Machine-learning estimates for materials that may not exist:

The (101) surface plane of AgFeO2 [Pnma] was studied in ML-r2SCAN meta-GGA, where its IP equals 4.92 eV.
Within ML-r2SCAN meta-GGA, CsAlTi3O8 [Cm] is found to have an effective mass of electrons of 4.0 m0.
The (310) surface of BaNi2In3 [Cmcm] was studied in ML-r2SCAN+rVV10, where its workfunction equals 3.50 eV.
tetragonal CdZnTe2(112) [zincblende (110)] contacted by orthorhombic nickel germanide (101) was studied in ML-r2SCAN+rVV10 with HSE06 band edges (remark: this method failed a lab check), where its φBn equals 0.71 eV.